formula & symmetry & system & method & remark & result \\
\hline
Ti6IrNbO16 & C2/m, No. 12 & - & ML-r²SCAN+U & - & effective mass of holes 3.7 m0 \\
LaMo2O7F & P2/c & - & ML-HSE06 & - & predicted bandgap 4.70 eV \\
Fe2MgSe3 (10-1) surface & P21/m, No. 11 & - & ML-r²SCAN+rVV10 & - & ionisation energy 5.15 eV \\
Na3Tl3CaBr8 (10-14) surface & R-3m, No. 166 & - & ML-r²SCAN+rVV10 & - & ionisation energy 6.06 eV \\
Y2MgZrO6 (112) surface & P21/c, No. 14 & - & ML-r²SCAN+rVV10 & - & ionisation energy 6.35 eV \\
Mn7Ag3Se14 (20-1) surface & Cm, No. 8 & - & an ML model of the study of adsorption in HSE06 (starting from r²SCAN's structures) & - & H adsorption energy (HSE06) 0.07 eV \\
PbZrO3/LaGaxIn1−xO3 (x = 0.5) interface on a (001) KNbO3 substrate & - & - & an ML model of a dielectric-dependent hybrid + spin-orbit coupling & this method failed a lab check & electron barrier from PbZrO3 into LaGa0.5In0.5O3 1.33 eV \\
Fr2Ti3Bi2SbO14 & Pc & - & ML-r2SCAN & - & predicted bandgap 0.40 eV \\
amorphous Hf86Al11Zr3 oxide & - & - & ML-r²SCAN+rVV10 & a learned potential made the glass & volumetric mass density 8.90 g cm⁻³ \\
K2TiF6 & P-3m1, No. 164 & - & ML-r²SCAN and HSE06 & - & optical permittivity ε_opt 2.18 \\
NbZn2 & P6222, No. 180 & zinc vacancy (V_Zn) diffusion, path: the easiest & ML-r²SCAN on a learned potential's paths & - & Em 0.46 eV \\
TiN(001) on Na2O(111) (antifluorite structure) & - & - & ML-r²SCAN+rVV10 & this method failed a lab check & interfacial work of separation 0.62 J m⁻² \\
La0.5Bi0.5Al0.25Sc0.75O3/CaSnO3 on SrTiO3(001) & - & - & an ML model of a dielectric-dependent hybrid + spin-orbit coupling & this method failed a lab check & electron barrier from La0.5Bi0.5Al0.25Sc0.75O3 into CaSnO3 -0.16 eV \\
RbUO3F & P21/m, No. 11 & - & ML-r²SCAN+U & - & heat of formation -3.16 eV atom⁻¹ \\
AlAs1−xSbx (x = 0.1875)/InxAl1−xAs (x = 0.625) interface on a (110) InP substrate & - & - & ML-HSE06 + spin-orbit coupling & this method failed a lab check & hole barrier from AlAs0.8125Sb0.1875 into In0.625Al0.375As -0.05 eV \\
Hg0.5Cd0.5S/Al0.3125Ga0.6875As on InP(001) & - & - & ML-HSE06 + spin-orbit coupling & this method failed a lab check & electron barrier from Hg0.5Cd0.5S into Al0.3125Ga0.6875As 0.94 eV \\
SrF2 (111) with a Mo (110) overlayer & - & - & ML-r²SCAN+rVV10 with HSE06 band edges & - & φBn 2.86 eV \\
Zr(0001) on TaN-ended Ta2N(−12−11) (ε-Fe2N structure) & - & - & ML-r²SCAN+rVV10 & this method failed a lab check & interfacial work of separation 4.14 J m⁻² \\
melt-quenched amorphous Ga35Ge5Te52S8 (at.%) & - & - & ML-r2SCAN & a learned potential made the glass & dielectric constant κ (static) 16.6 \\
Pa2O4Se & R-3m, No. 166 & at T = 300 K & ML-r²SCAN+rVV10 & - & phonon thermal conductivity of the isotopically pure crystal 7.2 W/(m·K) \\
Sc in Al at 800 K & - & - & ML-r2SCAN & - & free energy of grain boundary segregation -0.36 eV \\
BaAl4O7 (001) [C2/c] covered by Td-WTe2 (001) & - & - & ML-r²SCAN+rVV10 & this method failed a lab check & interfacial work of separation 0.33 J m⁻² \\
CaLa2Se4 & I-42d, No. 122 & at T = 300 K & ML-r²SCAN+rVV10 & - & phonon thermal conductivity of the isotopically pure crystal 1.50 W/(m·K) \\
La4Ag4Bi2I3 (11-20) surface & R3m, No. 160 & - & ML-r²SCAN+rVV10 & - & work function Φ 3.52 eV \\
Cd2Si2AsP3 & C2, No. 5 & silicon vacancy (V_Si) & ML-HSE06 & further charges may be stable & (0/+1) defect level above the top of the valence band 0.67 eV \\
a-Ta0.6In0.4O2.1 in contact with GaN & - & - & ML-r²SCAN with hybrid band edges & a learned potential made the glass; this method failed a lab check & CBO (Ta0.6In0.4O2.1 minus GaN) 0.67 eV \\
Na2PbCeSe4 & P2/m, No. 10 & lead interstitial migration, ion charge: 2, path: the easiest & ML-HSE06 on a learned potential's paths & - & Em 0.43 eV \\
melt-quenched amorphous ZrO2–CaO–SiO2 (52 mol% ZrO2, 35 mol% CaO, 13 mol% SiO2) & - & - & ML-r²SCAN+rVV10 & a learned potential made the glass & volumetric mass density 4.23 g cm⁻³ \\
Ca2Si2AsP3 & C2, No. 5 & - & ML-r2SCAN & without LO-TO splitting & highest-frequency Γ mode without LO–TO splitting 493 1/cm \\
Si1−xGex (x = 0.4375)/Si1−xSnx (x = 0.09375) interface on a (110) Si0.96875Sn0.03125 substrate & - & - & ML-HSE06 + spin-orbit coupling & this method failed a lab check & electron barrier from Si0.5625Ge0.4375 into Si0.90625Sn0.09375 -0.23 eV \\
Sc7AsSb5 & Cmcm, No. 63 & - & ML-r2SCAN & - & heat of formation -1.15 eV atom⁻¹ \\
amorphous Al84Ni9Si7 oxynitride with 50% N & - & - & ML-r²SCAN+rVV10 & a learned potential made the glass & Young modulus 194 GPa \\